{"formula": "YbSn2", "sg": "Imma", "xc": "ML-r2SCAN", "G [GPa]": 22.9}
{"formula": "Ru5Sn4", "sg": "R-3", "xc": "ML-r2SCAN", "estimated electronic band gap [eV]": 0.00}